According to ML-r2SCAN with HSE06's shift, melt-quenched amorphous ZrO₂-MgO-Al₂O₃-B₂O₃ (41.4 mol% MgO, 8.6 mol% Al₂O₃ and 6.3 mol% B₂O₃, balance ZrO₂) (remark: a learned potential made the glass; this method failed a lab check) has an estimated E_Tauc of 5.42 eV.
According to ML-r2SCAN+rVV10, C₃₀H₂₄F₁₀O₂ [P1̄, #2] has an electron effective mass of 6.2 m0.
At the ML-DFT (r2SCAN) level, WRh₄Ni₄ [I4/mmm, #139] shows an estimated energy band gap of 0.00 eV.
According to ML-r2SCAN+rVV10, RbYGeS4 [P21/m] has an electron effective mass of 0.98 m0.
At the ML-DFT (r2SCAN) level, Co₂Mn₂O₉ [C2, #5] shows a bulk elastic modulus of 69 GPa.
At the ML-HSE06 with spin-orbit coupling where it matters, averaged at 300 K, over all directions level, Mg3CdCo3PdO8 [P-1] (carriers: both) shows a ⟨mh*⟩ (HSE06) of 1.84 m0.
According to ML-r2SCAN with HSE06 band edges, a film of ErPt₂ on InAlAs₂(110) (remark: this method failed a lab check; 4f levels left out) has an n-type barrier height of 0.47 eV.
According to ML-r2SCAN with HSE06's shift, amorphous In42Mo40W18 oxide (remark: a learned potential made the glass; this method failed a lab check) has an estimated E_Tauc of 3.92 eV.